| crystal | theory | remark | eWF [eV] |
|---|---|---|---|
| crystalline V<sub>3</sub>YN<sub>4</sub>/amorphous zirconia | ML-DFT (r2SCAN) | a learned potential made the glass; this method failed a lab check | 3.66 |
| crystalline TiAlN<sub>2</sub>/amorphous hafnium oxide | ML-DFT (r2SCAN) | a learned potential made the glass; this method failed a lab check | 3.50 |
| Os3Ir on amorphous Al2O3 | ML-DFT (r2SCAN) | a learned potential made the glass; this method failed a lab check | 4.70 |
| Ni<sub>3</sub>Os/amorphous alumina | ML-DFT (r2SCAN) | a learned potential made the glass; this method failed a lab check | 4.40 |
| In3Hf on amorphous Al2O3 | ML-DFT (r2SCAN) | a learned potential made the glass; this method failed a lab check | 4.05 |
| YSi3 on amorphous Al2O3 | ML-DFT (r2SCAN) | a learned potential made the glass; this method failed a lab check | 3.73 |
| Ta<sub>3</sub>W/amorphous silica | ML-DFT (r2SCAN) | a learned potential made the glass; this method failed a lab check | 4.05 |
| crystalline SiRe on amorphous ZrO2 with 2 O/nm² between them | ML-DFT (r2SCAN) | a learned potential made the glass; this method failed a lab check | 4.17 |
| crystalline Ta<sub>3</sub>HfN<sub>4</sub>/amorphous hafnium oxide | ML-DFT (r2SCAN) | a learned potential made the glass; this method failed a lab check | 4.45 |
| crystalline W<sub>3</sub>Zr/amorphous zirconia, interfacial oxygen 4.5 nm⁻² | ML-DFT (r2SCAN) | a learned potential made the glass; this method failed a lab check | 3.88 |
| NbSi/amorphous silica | ML-DFT (r2SCAN) | a learned potential made the glass; this method failed a lab check | 4.23 |
| crystalline PdW/amorphous zirconia | ML-DFT (r2SCAN) | a learned potential made the glass; this method failed a lab check | 4.18 |
| crystalline Ta<sub>3</sub>AlC<sub>4</sub>/amorphous alumina, interfacial oxygen 2 nm⁻² | ML-DFT (r2SCAN) | a learned potential made the glass; this method failed a lab check | 4.57 |
| crystalline Hf3WN4 on amorphous HfSiO4 | ML-DFT (r2SCAN) | a learned potential made the glass; this method failed a lab check | 4.88 |
| crystalline WAlC<sub>2</sub>/amorphous hafnium oxide, interfacial oxygen 2 nm⁻² | ML-DFT (r2SCAN) | a learned potential made the glass; this method failed a lab check | 4.02 |
| Mo3Sn on amorphous Al2O3 | ML-DFT (r2SCAN) | a learned potential made the glass; this method failed a lab check | 4.22 |